Estimates, from a fitted model

For each compound: ML-estimated refractive index; ML-estimated enthalpy of formation [eV/atom]; ML-estimated bandgap [electron volts]; ML-estimated Debye characteristic temperature [K]; ML-estimated highest zone-center phonon frequency [cm-1]
FeH4(BrO)2 = 1.8, -1.0, 3.30, 250, 2446
NH4TeF3 = 1.7, -1.0, 3.72, 226, 2512
LaPrSe2O = 2.7, -2.8, 1.97, 249, 392
FeH2WO5 = 2.0, -1.6, 2.32, 331, 2319
Sr0.15Ca0.85Co2FeP3O12 = 1.8, -2.4, 2.29, 556, 1138
Rb2Pd4O9 = 2.6, -0.8, 1.31, 280, 666
K3LiFeCl6 = 1.6, -1.9, 3.24, 237, 317
Ba2.7Pb0.3C3Cl2 = 2.0, -1.3, 2.44, 190, 1373